Rough figures, taken from calculations and perturbed at random

Al2O3 (space group C2/m), mobile interstitial Sn with charge +4, θ-phase | approximate r2SCAN (remark: r2SCAN's barrier changed by +0.51 eV from the smaller supercell to the larger, so it may not be converged in the cell's size; In r2SCAN a form with the displaced host atom further from the guest, or the host further rearranged, lies up to 0.4 eV below the lowest compact form; The r2SCAN search in 100 sites also met a path whose top is at only about 1.6 eV) | diffusion barrier (along [0 0 1]): 2.02 eV
ferroelectric orthorhombic HfO2, complex of a Ta atom occupying a Hf site and Y at a Hf site | approximate HSE06 | charge-conserving binding energy for Ta_Hf(+1) + Y_Hf(-1) → Ta_Hf–Y_Hf(0): 0.23 eV
4H-SiC, F substituting for C with an extra F atom between lattice sites as its nearest neighbour | approximate HSE06 | binding energy (positive if they attract) (F_C(+1) + F_i(-1) → F_C–F_i(0)): 2.01 eV
c-Si, C_Si-O_i pair | approximate HSE06 | binding energy for E_F pinned at the valence band's top: 0.67 eV
α-quartz SiO2, boron replacing a silicon atom | approximate HSE06 | 0/-1 thermodynamic level below the CBM: 5.88 eV
monoclinic ZrO2, extra H atom between lattice sites as a nearest neighbour of the C_O substitutional defect | approximate HSE06 (remark: C_O–H_i(+7) may not be converged; C_O–H_i(+5) may not be converged) | transition level above valence band (+7/+5): 2.36 eV
cubic BN, interstitial P with charge +1 | approximate r2SCAN (remark: At the highest saddle the closed shell isn't the lowest electronic state) | migration enthalpy (in all three dimensions): 3.86 eV
wurtzite AlN, Ge on the Al sublattice in the first coordination shell of a single Y atom replacing Al | approximate HSE06 (remark: the host may rearrange around Ge_Al–Y_Al(-2); some electrons of Ge_Al–Y_Al(-2) may be the host's own; a lower state of Ge_Al–Y_Al(-2) may be missing) | complex binding energy with E_F at the conduction band's bottom: 0.71 eV
HfZrO4 (space group Pc), C on O's site next to F on O's site, an ordered alloy | approximate HSE06 | energy lowering upon pairing, C_O(+2) + F_O(+1) → C_O–F_O(+3): -0.52 eV